Predictions of a model fitted to DFT (not simulated directly):

Within ML-r2SCAN+rVV10 with HSE06 band edges, C2/m ZnV2O6(10-1) on C2/m As2Te3(100) is found to have a barrier height for holes going from ZnV₂O₆ to As₂Te₃ of -3.08 eV.

Within ML-r2SCAN+rVV10 with HSE06 band edges, the Amm2 BaTiO₃ (100)/Fm3̄m SrS (100) heterointerface, coincidence cell 2 is found to have a barrier height for holes going from BaTiO₃ to SrS of -1.77 eV.

the F4̄3m GaP (110)/P6₃mc ZnO (101̄0) heterointerface was studied in ML-r2SCAN+rVV10 with HSE06 band edges, where its barrier height for holes going from GaP to ZnO equals 1.66 eV.

Within ML-r2SCAN+rVV10 with HSE06 band edges, Fm-3m BaF2(111) on Fd-3m ZnAl2O4(110) is found to have a barrier height for holes going from BaF₂ to ZnAl₂O₄ of -2.32 eV.

the Pnma MgB₄ (001)/I4₁/amd HfSiO₄ (101) heterointerface, coincidence cell 2 was studied in ML-r2SCAN+rVV10 with HSE06 band edges, where its barrier height for holes going from MgB₄ to HfSiO₄ equals 4.67 eV.

Within ML-r2SCAN+rVV10 with HSE06 band edges, the Fdd2 Au₂O₃ (100)/Pca2₁ HfO₂ (110) heterointerface is found to have a barrier height for holes going from Au₂O₃ to HfO₂ of 0.45 eV.

the Pca2₁ ZrO₂ (110)/F4̄3m ScPdSb (110) heterointerface was studied in ML-r2SCAN+rVV10 with HSE06 band edges, where its barrier height for holes going from ZrO₂ to ScPdSb equals -4.51 eV.

Fm-3m BaS(100) on Fm-3m Li2O(111) was studied in ML-r2SCAN+rVV10 with HSE06 band edges, where its barrier height for holes going from BaS to Li₂O equals 0.52 eV.

Within ML-r2SCAN+rVV10 with HSE06 band edges, the P4₂/mmc PtS (112)/Cmcm Ta₃N₅ (001) heterointerface, coincidence cell 2 is found to have a barrier height for holes going from PtS to Ta₃N₅ of 0.69 eV.

Within ML-r2SCAN+rVV10 with HSE06 band edges, the F4̄3m YNiSb (110)/Pmc2₁ AlGaN₂ (100) [wurtzite (11-20)] heterointerface is found to have a barrier height for holes going from YNiSb to AlGaN₂ of 2.42 eV.

the I4/mmm Ba₂PbO₄ (110)/P3̄m1 MgAl₂C₂ (101̄1) heterointerface was studied in ML-r2SCAN+rVV10 with HSE06 band edges, where its barrier height for holes going from Ba₂PbO₄ to MgAl₂C₂ equals -1.98 eV.

Within ML-r2SCAN+rVV10 with HSE06 band edges, the Fm3̄m LaP (100)/Ia3̄ La₂O₃ (110) heterointerface is found to have a barrier height for holes going from LaP to La₂O₃ of 2.94 eV.

Within ML-r2SCAN+rVV10 with HSE06 band edges, the R3c LiTaO₃ (112̄0)/Fm3̄m Cs₂TeBr₆ (100) heterointerface is found to have a barrier height for holes going from LiTaO₃ to Cs₂TeBr₆ of -1.77 eV.

the P3̄m1 CaMg₂Bi₂ (0001)/R3̄m CdCN₂ (112̄0) heterointerface was studied in ML-r2SCAN+rVV10 with HSE06 band edges, where its barrier height for holes going from CaMg₂Bi₂ to CdCN₂ equals 2.50 eV.

Pnma BaI2(001) on Fm-3m SrS(100) was studied in ML-r2SCAN+rVV10 with HSE06 band edges, where its barrier height for holes going from BaI₂ to SrS equals -0.21 eV.

I4/mmm RbAgO(100) on P4/nmm SnO(001) was studied in ML-r2SCAN+rVV10 with HSE06 band edges, where its barrier height for holes going from RbAgO to SnO equals -0.83 eV.